1. AsBiMgTe3Y6 [C2/m, #12]: ML-r²SCAN+rVV10 sunlight absorbed by an opaque piece 59 %
2. Nb7O24Ti4 [P-1, #2]: ML-r²SCAN+U states at the Fermi level 0.14 per eV per atom
3. Ir2MgSn [Pm, #6]: ML-r²SCAN sunlight absorbed by an opaque piece 43 %
4. AlLaPd [Pnma, #62]: ML-r²SCAN interband ε2 (2 eV) 20